Estimated by a model fitted to DFT

A single Na interstitial in the first coordination shell of the P-on-Hf substitution in polar orthorhombic HfO2 was studied in ML-predicted HSE06, where its complex binding energy with E_F at mid-gap equals 0.51 eV.